# Predictions of a model fitted to DFT for possibly hypothetical materials (not calculations)

formula	symmetry	functional	hole effective mass mp* [m_e]
cesium potassium indium fluoride (Cs2KInF6)	Fm-3m	ML-DFT-r2SCAN	8.5